Throughout this document, values are a machine-learned model's estimates of what the named functional would produce, not calculations or measurements. Some random noise has been added.

In ML-estimated HSE06, the neutral complex binding energy associated with the Ag interstitial captured by an empty Hf lattice site in monoclinic HfO2 is 7.4 eV.
The ML-estimated HSE06 value of the defect-pair binding energy for an interstitial Fe atom paired with one N atom in an interstitial position at nearest-neighbour distance in Si (remark: all defects neutral) is 1.8 eV.
System: a layer of Rh(001) on a substrate of lithium niobate-type LiNbO3(11-20) with S at 1/4 monolayer coverage sandwiched between them (remark: not checked against measurements); functional: ML-estimated r2SCAN; relaxed work of separation (cost per unit area of detaching the film, with the impurity on the more favourable face): about 0.2 J/m2.
Our ML-estimated HSE06 estimate of the interstitial trapping energy (energy before capture minus energy after, neutral charge states throughout) for interstitial O held at a vacant site bordered by one C in substitutional positions in Ge is 1.9 eV.
With the ML-estimated HSE06 functional, the association energy (energy released on pairing, with all species neutral) for interstitial S and Ca occupying one Si site side by side in silicon works out to 2.9 eV.
Evaluating the sequential binding energy (energy with which the preformed neutral cluster holds one further neutral interstitial) for the S interstitial bound to a vacancy decorated with four Zn on adjacent substitutional sites in Ge (Fd-3m) with ML-estimated HSE06 gives 5.22 eV.
Within ML-estimated r2SCAN, the minimum segregation energy (interface minus semiconductor interior, at the most favourable site) for S occupying one Si site at the interface of Gd3Si5 on SiGe(001) (remark: an idealized interface) comes to about -4.75 eV.
The ML-estimated r2SCAN best-site segregation energy for a single Al interstitial at the Ge(110) face beneath a layer of W (remark: an idealized interface) is -2.9 eV.
In ML-estimated r2SCAN+rVV10, the relaxed separation work associated with Pd(001) on C-ended tungsten carbide-type WC(0001) with C at 0.83 monolayer coverage trapped beneath the film (remark: this method has passed no lab check, and failed one on pairs that react) is 3.19 J/m².
Modelling a layer of Pd(111) on a substrate of tetragonal zirconia-type HfO2(101) with an amount of C equivalent to 0.43 ML sandwiched between them (remark: not checked against measurements) with ML-estimated r2SCAN, one finds that the relaxed work of separation (impurity left on the energetically preferred surface) is 1.2 J/m2.
Based on ML-estimated HSE06, the binding energy (drop in energy from two distant neutral defects to one neutral pair) for Ca occupying one Ge site immediately neighbouring the Ca-on-Ge substitution in SiGe, ordered as zinc blende (the real alloy is random) is estimated at about 2.19 eV.
Based on ML-estimated HSE06, the neutral binding energy (referenced to the two isolated neutral defects, positive if pairing is favoured) for Ga substituting for Cd adjacent to Cu at an interstitial site in CdTe (F-43m) is estimated at about 0.3 eV.
Our ML-estimated r2SCAN+rVV10 estimate of the work of separation after relaxation for Sc(0001) on VB(101) (CrB structure) with 3.0 atoms/nm² of F trapped beneath the film (remark: this method has passed no lab check, and failed one on pairs that react) is 3.3 J/m².
For the nearest-neighbour configuration of a single Mg atom replacing Sr and Hf on the Ti sublattice in tetragonal SrTiO3, ML-estimated HSE06 gives the binding energy (separated minus paired, all defects neutral) as 0.6 eV.
